Machine-learning estimates, not calculations

CuAu-I ordered In0.5Ga0.5As, complex formed by B substituting for Ga and Be substituting for Ga, ordered alloy by ML-HSE06 hybrid DFT → binding energy (positive if they attract) (B_Ga(0) + Be_Ga(-1) → B_Ga–Be_Ga(-1)) -0.07 eV
rutile SnO2, Ge–vacancy pair moving on the Sn sublattice, charge state -4 by surrogate r2SCAN meta-GGA → migration barrier 2.35 eV
alpha-quartz SiO2 (#154), complex formed by B substituting for Si and Cd substituting for Si by ML-HSE06 hybrid DFT (remark: shallow levels aren't counted) → transition level above valence band (+1/0) 0.34 eV
zircon (ZrSiO4), complex formed by Nb substituting for Zr and Y substituting for Zr by ML-estimated HSE06 hybrid DFT → binding energy (positive if they attract) (between neutral defects) 3.87 eV